Estimates, from a fitted model

# ML-estimated lattice thermal conductivity [W/(m K)]; ML-estimated ΔH_f [eV per atom]; ML-estimated Debye temperature θ_D [K]
Au1 Hf1 Si1: 8.4, -0.67, 309
Y₀.₅₅Sb₁.₄₅Te₃: 0.89, -0.50, 179
CuIn₀.₅Al₀.₅S₂: 4.87, -0.8, 316
GdAuIn2 [P4/nmm]: 2.20, -0.61, 208
Cd5Ga4Bi5: 1.27, -0.03, 144
Hf1 Sb1 Y1: 6.0, -0.9, 232
NbSeAs [Pnma]: 6.6, -0.73, 340
GdScSb: 3.92, -1.0, 255
Cr1 Se3 Sn1: 2.08, -0.57, 211
Pt1 Ru1 Sb6: 2.15, -0.32, 237
La0.89Rh0.05Co3.95Sb12.02: 2.42, -0.27, 304
Te₀.₉Se₀.₁: 1.10, -0.03, 152
O1 Re1 S1: 37.1, -1.0, 421
Pb₀.₂₉Sn₀.₇₁S: 0.71, -0.52, 209
Gd₀.₀₅Y₀.₉₅Cu [Pm-3m]: 4.08, -0.20, 285
ordered GeTe₀.₅S₀.₅: 1.20, -0.24, 201
Pd1 Sb3: 2.33, -0.28, 210
RuGe₀.₁₄Sn₂Te₀.₈₆ [Im-3]: 1.46, -0.31, 255
LaOs₂Al₉.₅₉Cl₀.₁₅ [Cmcm]: 3.32, -0.47, 397
Al2 Eu5 Sb6: 1.15, -1.0, 196
Nd₀.₈₅Fe₃.₆V₀.₄Sb₁₂: 1.17, -0.21, 293
BSb2O: 7.9, -0.72, 264
Bi₂Se₂.₄S₀.₆: 1.23, -0.30, 181
Bi2 Ca1 Cd2: 1.02, -0.39, 156